| crystal | space group | system | method | remark | result |
|---|---|---|---|---|---|
| NaCa3Mn4HSi8O23 | P1 | neutral Si vacancy defect, Si-rich conditions | ML-r²SCAN+U | - | E_form 3.88 eV |
| Na6Pu3Cr6InS19 | Pna21 | - | ML-DFT (r2SCAN) | - | bulk modulus B_0 58 GPa |
| a-TaHfZrOx (Ta:Hf:Zr = 66:25:9) | - | - | ML-r²SCAN+rVV10 | a learned potential made the glass | Young's modulus 106 GPa |
| AlInAs2(112) [P-4m2] [zincblende (110)] on HfS3(001) [P21/m] | - | - | ML-r²SCAN+rVV10 with HSE06 band edges | - | valence band lineup (AlInAs2 measured from HfS3) 1.29 eV |